Estimated by a model fitted to DFT

Substitutional Ca on the Ga site adjacent to substitutional Se on the N site in wurtzite GaN was studied in surrogate HSE06, where its charge-neutral pair binding energy equals 3.11 eV.
Within ML-HSE06, Y on Hf's site next to interstitial Li in polar orthorhombic HfO2 (remark: shallow levels aren't counted) is found to have a thermodynamic 0/-2 level above the valence band of 5.61 eV.
Within estimated HSE06, F on As's site next to Se on As's site in ZB GaAs (remark: shallow levels aren't counted) is found to have a transition level for +3/+1 relative to the VBM of 0.33 eV.
Within ML-predicted HSE06, N on Si's site next to interstitial Be in 4H-SiC is found to have a binding energy with the Fermi level at mid-gap of 2.05 eV.